Estimates only: a machine-learned model predicted what each named method would give, and no value below is a calculation or measurement. Some random noise has been added.

As for the Ge_Si substitutional defect at the boundary between Si(100) and a film of LaZn4 (remark: an idealized interface), the best-site segregation energy (interface minus semiconductor interior) with ML-predicted DFT (r2SCAN) comes out at about -0.18 eV.
In this work, the energy of segregation (dopant at the optimal interface site minus dopant in the semiconductor) for one Ti atom in an interstitial position where NiB (relaxed from COD 9008947) meets Si(110) (remark: an idealized interface) at the ML-predicted DFT (r2SCAN) level is about -2.0 eV.
For reference, the ML-predicted DFT (r2SCAN) segregation energy per atom (most stable interface position minus a position inside the semiconductor) for an extra Ta atom between lattice sites at the junction of La and Si(100) (remark: an idealized interface) is -1.8 eV.
Next is the C interstitial placed at the Pb (fcc)-on-Si(110) interface (remark: an idealized interface), where ML-predicted DFT (r2SCAN) puts the segregation energy (minimum dopant energy over interface sites minus its energy within the semiconductor) at -1.7 eV.
Entry for Ru (hcp) on Si(111) with the S-on-Si substitution at the interface (remark: an idealized interface): ML-predicted DFT (r2SCAN) segregation energy (energy change on moving the dopant from inside the semiconductor to its most stable interface site) = -1.90 eV.
Our ML-predicted DFT (r2SCAN) estimate of the interface segregation energy (lowest-energy interface site minus semiconductor bulk site) for the Cr_i defect at the buried interface of MoN-covered Si(110) (remark: an idealized interface) is -0.8 eV.
The ML-predicted DFT (r2SCAN) dopant segregation energy for a substitutional Ge atom at the Si(111) face beneath a layer of Y (remark: an idealized interface) is about -0.6 eV.
The ML-predicted DFT (r2SCAN) prediction for the best-site segregation energy of Ga at a site normally held by Si at the buried interface of Ca-covered SiGe(110) (remark: an idealized interface) is about -0.17 eV.
Using ML-predicted DFT (r2SCAN), we find that the segregation energy per dopant atom for one Sb atom in place of a host Ge atom at the Ge(100) face beneath a layer of YGe (remark: an idealized interface) is about -1.2 eV.
We report the ML-predicted DFT (r2SCAN) interface segregation energy (referenced to the dopant inside the semiconductor, negative if the best interface site attracts it) for an extra vanadium atom between lattice sites at the interface between Mo and SiGe(110) (remark: an idealized interface) as -2.7 eV.
We consider an extra vanadium atom between lattice sites at the Ge(111) face beneath a layer of Sr (remark: an idealized interface), for which the ML-predicted DFT (r2SCAN) interface segregation energy is -1.1 eV.
Here the best-site segregation energy (interface minus semiconductor interior) for Na at an interstitial site at the Hf5Ge3 (Mn5Si3 type)/Ge(111) interface (remark: an idealized interface) is given by ML-predicted DFT (r2SCAN) as -0.66 eV.
As for an interstitial C atom at the Si(111) face beneath a layer of Cu (remark: an idealized interface), the solute segregation energy (energy with the dopant at its preferred interface site less that with it in the semiconductor) with ML-predicted DFT (r2SCAN) comes out at -1.9 eV.
The ML-predicted DFT (r2SCAN) number for the interfacial dopant segregation energy of one Sc atom in an interstitial position located at the Ge(111)/Y5Ge3 boundary (remark: an idealized interface) is -3.0 eV.
The ML-predicted DFT (r2SCAN) result for the segregation energy per atom (most stable interface position minus a position inside the semiconductor) of C on a host lattice site at the interface between SiO1.22N0.52 and Si(100) (remark: an idealized interface; a learned potential made the glass) is -0.65 eV.
The short answer is that the ML-predicted DFT (r2SCAN) segregation energy per atom (most stable interface position minus a position inside the semiconductor) for Fe at an interstitial site at the Si(100) face beneath a layer of Tb2O3 (remark: an idealized interface; a learned potential made the glass) is -1.8 eV.
